# Predictions of a model fitted to DFT for materials that may not exist

ML-r²SCAN+rVV10 with HSE06 band edges run on Au(001) on ThO2(111) (fluorite structure) finished: Schottky barrier Φ_n = 3.2 eV
ML-r²SCAN+rVV10 with HSE06 band edges run on Bi(0001) on Sc2Si2O7(111) (thortveitite structure) finished: Schottky barrier Φ_n = 2.4 eV
ML-r²SCAN+rVV10 with HSE06 band edges run on KCl(110)–Au(111) interface finished: Schottky barrier Φ_n = 3.6 eV
ML-r²SCAN+rVV10 with HSE06 band edges run on V(110) on Sn-ended SrSnO3(010) (orthorhombic perovskite structure) finished: Schottky barrier Φ_n = 0.1 eV
ML-r²SCAN+rVV10 with HSE06 band edges run on NaF(110)–Ru(0001) interface finished: Schottky barrier Φ_n = 3.6 eV
ML-r²SCAN+rVV10 with HSE06 band edges run on Sr-ended SrSnO₃(010)–Os(0001) interface finished: Schottky barrier Φ_n = 0.5 eV
ML-r²SCAN+rVV10 with HSE06 band edges run on B₂O₃(011̄1)–Pb(111) interface finished: Schottky barrier Φ_n = 2.6 eV
ML-r²SCAN+rVV10 with HSE06 band edges run on HfGeO₄(001)–TiAl(101) interface finished: Schottky barrier Φ_n = 1.7 eV
ML-r²SCAN+rVV10 with HSE06 band edges run on ScN(001)–Co(0001) interface finished: Schottky barrier Φ_n = -0.2 eV
ML-r²SCAN+rVV10 with HSE06 band edges run on Na₂O(110)–Au(001) interface finished: Schottky barrier Φ_n = 1.6 eV
ML-r²SCAN+rVV10 with HSE06 band edges run on Ag(001) on Li-ended LiAlO2(101) (γ-LiAlO2 structure) finished: Schottky barrier Φ_n = 2.9 eV
ML-r²SCAN+rVV10 with HSE06 band edges run on baddeleyite-type HfO₂(111)–Cu₃Au(111) interface finished: Schottky barrier Φ_n = 1.9 eV
ML-r²SCAN+rVV10 with HSE06 band edges run on MgO(001)–RuAl(110) interface finished: Schottky barrier Φ_n = 3.5 eV
ML-r²SCAN+rVV10 with HSE06 band edges run on YAlO₃(100)–CuAu(101) interface finished: Schottky barrier Φ_n = 3.6 eV
ML-r²SCAN+rVV10 with HSE06 band edges run on Y₂SiO₅(1̄11)–TiN(001) interface finished: Schottky barrier Φ_n = 2.0 eV
ML-r²SCAN+rVV10 with HSE06 band edges run on diamond-type C(001)–Ni(001) interface finished: Schottky barrier Φ_n = 4.4 eV
ML-r²SCAN+rVV10 with HSE06 band edges run on diamond-type C(110)–Pd(111) interface finished: Schottky barrier Φ_n = 4.0 eV
ML-r²SCAN+rVV10 with HSE06 band edges run on Sb(0001) on NaTaO3(001) (orthorhombic perovskite structure) finished: Schottky barrier Φ_n = 0.6 eV
ML-r²SCAN+rVV10 with HSE06 band edges run on Hf(0001) on LaAlO3(11−20) (rhombohedral perovskite structure) finished: Schottky barrier Φ_n = 1.0 eV
ML-r²SCAN+rVV10 with HSE06 band edges run on BaSO₄(001)–In(101) interface finished: Schottky barrier Φ_n = 3.7 eV
ML-r²SCAN+rVV10 with HSE06 band edges run on AlN(101̄0)–Pd(001) interface finished: Schottky barrier Φ_n = 3.6 eV
ML-r²SCAN+rVV10 with HSE06 band edges run on CuAu(101) on CaZrO3(001) (orthorhombic perovskite structure) finished: Schottky barrier Φ_n = 2.2 eV
ML-r²SCAN+rVV10 with HSE06 band edges run on Pt(001) on Na2O(110) (antifluorite structure) finished: Schottky barrier Φ_n = 1.3 eV
ML-r²SCAN+rVV10 with HSE06 band edges run on LaInO₃(001)–Cu(111) interface finished: Schottky barrier Φ_n = 1.6 eV